Rough figures, taken from calculations and perturbed at random

When migration of the Si interstitial in tetragonal stannous oxide (+2 charge state) is calculated with approximate r2SCAN (remark: r2SCAN's barrier changed by +0.76 eV from the smaller supercell to the larger, so it may not be converged in the cell's size; The r2SCAN search in 216 sites also met a path whose top is at only about 1.3 eV), the energy barrier for migration within the (0 0 1) plane is 1.89 eV.
We ran approximate HSE06 on a defect pair of a Na-for-Zn substitution and a Zn vacancy defect in wurtzite zinc(II) oxide (remark: the host may rearrange around Na_Zn–v_Zn(0); a level of Na_Zn may be missing) and found that its binding energy of the complex for Na_Zn′ + Vac_Zn• ⇌ (Na_Zn–Vac_Zn)× (isolated defects minus complex) is 1.83 eV.